Learned estimates of DFT results for known or invented materials (not first-principles results):

amorphous SiO2/HfO2 with an oxide layer of 50% Gd and 50% Th was studied in ML-r²SCAN (remark: a learned potential made the glass; this method failed a lab check; the HfO2 is largely crystalline), where its Vth change equals -0.404 V.
Within ML-r²SCAN, amorphous SiO2/HfO2 with a mixed-oxide dipole layer (75% Dy, 25% Ag) (remark: a learned potential made the glass; this method failed a lab check; the HfO2 is largely crystalline) is found to have a Vth change of -0.685 V.
Within ML-r²SCAN, amorphous SiO2/HfO2 with a mixed-oxide dipole layer (50% Ac, 50% Pm) (remark: a learned potential made the glass; this method failed a lab check; the HfO2 is largely crystalline) is found to have a Vth change of -0.585 V.
amorphous SiO2/HfO2 with a mixed-oxide dipole layer (75% Ho, 25% Li) was studied in ML-r²SCAN (remark: a learned potential made the glass; this method failed a lab check; the HfO2 is largely crystalline), where its Vth change equals -0.540 V.
Within ML-r²SCAN, ZrO_x-inserted amorphous SiO2/HfO2 at a cation dose of 3.6×10¹⁴ cm⁻² (remark: a learned potential made the glass; this method failed a lab check; the HfO2 is largely crystalline) is found to have a Vth change of -0.091 V.
Within ML-r²SCAN, amorphous SiO2/HfO2 with a mixed-oxide dipole layer (50% Ca, 50% Gd) (remark: a learned potential made the glass; this method failed a lab check; the HfO2 is largely crystalline) is found to have a Vth change of -0.694 V.
Within ML-r²SCAN, amorphous SiO2/HfO2 with a mixed-oxide dipole layer (75% Ce, 25% Ac) (remark: a learned potential made the glass; this method failed a lab check; the HfO2 is largely crystalline) is found to have a Vth change of -0.512 V.
amorphous SiO2/HfO2 with a mixed-oxide dipole layer (75% Ta, 25% Tc) was studied in ML-r²SCAN (remark: a learned potential made the glass; this method failed a lab check; the HfO2 is largely crystalline), where its Vth change equals -0.316 V.
amorphous SiO2/HfO2 with an oxide layer of 75% B and 25% Pa was studied in ML-r²SCAN (remark: a learned potential made the glass; this method failed a lab check; the HfO2 is largely crystalline), where its Vth change equals -0.219 V.
ZrO_x-inserted amorphous SiO2/HfO2 at a cation dose of 10.9×10¹⁴ cm⁻² was studied in ML-r²SCAN (remark: a learned potential made the glass; this method failed a lab check; the HfO2 is largely crystalline), where its Vth change equals -0.091 V.
Within ML-r²SCAN, amorphous SiO2/HfO2 with an oxide layer of 75% Y and 25% Ac (remark: a learned potential made the glass; this method failed a lab check; the HfO2 is largely crystalline) is found to have a Vth change of -0.459 V.
amorphous SiO2/HfO2 with a mixed-oxide dipole layer (75% V, 25% Ca) was studied in ML-r²SCAN (remark: a learned potential made the glass; this method failed a lab check; the HfO2 is largely crystalline), where its Vth change equals -0.361 V.